Machine-learning estimates for known or invented materials (not first-principles results):

With ML-DFT (r2SCAN), we obtain for Ti4ZnGe7 (I-4m2) a plasma frequency ωp of 2.60 eV.
Calculations on tetragonal PtRuCaGe2 (I-4m2, #119) with ML-DFT (r2SCAN) yield a plasma frequency ωp of 4.10 eV.
With ML-DFT (r2SCAN), we obtain for cubic TaGeRuRh (F-43m, #216) a plasma frequency ωp of 1.87 eV.
Calculations on GdGaCu2Sn (I4/mmm) with ML-DFT (r2SCAN) yield a plasma frequency ωp of 4.94 eV.
Calculations on orthorhombic Ru5Cr4Nb15Mn6 (Ama2, #40) with ML-DFT (r2SCAN) yield a plasma frequency ωp of 2.49 eV.
With ML-DFT (r2SCAN), we obtain for RhIrCuGa (F-43m) a plasma frequency ωp of 6.10 eV.
With ML-DFT (r2SCAN), we obtain for CrPd2Si3 (Pmc21) a plasma frequency ωp of 3.01 eV.
With ML-DFT (r2SCAN), we obtain for orthorhombic Ga5Au4Ag2 (Fmmm, #69) a plasma frequency ωp of 5.68 eV.
Calculations on La5Si3N (I4/mcm) with ML-DFT (r2SCAN) yield a plasma frequency ωp of 1.21 eV.
Calculations on tetragonal Ir8Cr4VY (P4/mmm, #123) with ML-DFT (r2SCAN) yield a plasma frequency ωp of 3.42 eV.
Calculations on Sr2CaMg2In4 (Pc) with ML-DFT (r2SCAN) yield a plasma frequency ωp of 3.01 eV.
Calculations on trigonal AuAgPt (P3m1, #156) with ML-DFT (r2SCAN) yield a plasma frequency ωp of 7.06 eV.
With ML-DFT (r2SCAN), we obtain for orthorhombic Rh4SnTiMg2Hf (Pmmn, #59) a plasma frequency ωp of 3.24 eV.
With ML-DFT (r2SCAN), we obtain for tetragonal Y3Si5Cu2 (P4/mbm, #127) a plasma frequency ωp of 3.27 eV.
Calculations on hexagonal Pd3Cu4Cr2V (P-6m2, #187) with ML-DFT (r2SCAN) yield a plasma frequency ωp of 2.82 eV.
With ML-DFT (r2SCAN), we obtain for trigonal Rh5FeCu2B2 (P-3m1, #164) a plasma frequency ωp of 3.81 eV.